Properties predicted by machine learning for known or invented materials

formula	symmetry	functional	electronic permittivity
Ba7ZrSb4O19	P3m1	ML-r2SCANh	3.8